Estimates, from a fitted model

Each compound, then its ML-estimated bandgap [eV]
Fe2SiS5 1.04
BaCo0.92Pb0.08Cl4 (Pbcn) 3.61
Cu2Zn0.99Sn1.01S1.51Se2.49 (I-4, No. 82) 1.15
Cu2LaSnSe4 1.18
CsSm(SeO3)2 4.70
RbLu9(Cd2Se9)2 1.94
Na3KO2 (C2/m, No. 12) 3.41
Zn0.94Na0.06O 3.20
AgAl5S8 3.33
Ga1.19Sb0.81Se0.003 0.57
Pb0.34Mg0.06Ca0.3Sr0.3MoO4 3.49
Ca7B7ClO17 6.73
Mg12Sm2Ge3S21 3.12
Sr2SnSe2S2 2.19
Ca0.7Sr0.3Mg2Sb2 1.16
NaTa3Te2O12 4.09
Tl2InGaS0.2Se3.8 1.68
Al(InS2)3 2.50
Be3B2O6 8.41
Nd0.01In0.99O6SbSr2 4.04
LiBiPbSe3 0.46
La2AlCoS6 1.22
SbOCl0.875I0.125 2.96
KCs2ScCl6 5.57
Ba3Lu2Zn4.95Ni0.05O11 3.49
K3Gd(VO4)2 3.61
SrIr4In2Si4 0.32
Fe2.74Ga0.075Al0.025O4 2.17
Rb0.9K0.1MgCl3 8.07
AgAsS4Zn 2.11
Cd0.94Zn0.06Ir2S4 1.41
RbPO2 (P1, No. 1) 5.29